Estimates, from a fitted model

# ML-estimated band gap [electron volts]
SnLiAsS₅, 2.19
Zn₃TbP₃ (P6₃/mmc), 0.75
GaLaBa₂Te₅, 1.15
CuGa₀.₉₉Sn₀.₀₁S₂, 2.42
LuBSeO₂, 3.45
FeAgTeO, 0.39
NaNi₀.₇₁Ge₁.₂₉O₄, 3.65
RbYW₂O₆, 0.85
Zn₀.₁Mn₀.₉Ga₂Se₄, 2.53
Fe₄SiC₄, 0.74
GaAlTe3, 1.34
Pb₂CsI₅, 2.60
SmTe2O4Cl3, 3.76
Zn₃Si₀.₀₅N₁.₉₅, 1.45
InCuGe₀.₉₆Si₀.₀₄Se₄, 1.50
Cs4Na2In2AgI13, 1.90